Estimates for ideal, clean interfaces

P21/c Pt5Se4(001) on P42/nmc ZrO2(001)
functional: estimated r2SCAN+rVV10
remark: this method failed a lab check: work of separation
work of interfacial separation: 0.5 J/m2

cubic Mg2Ge(110) deposited on antifluorite Mg2Si(110)
functional: estimated r2SCAN+rVV10
work of interfacial separation: 2 J/m2

cubic LiZn(100) deposited on fcc Cu(110)
functional: estimated r2SCAN+rVV10
work of interfacial separation: 2.5 J/m2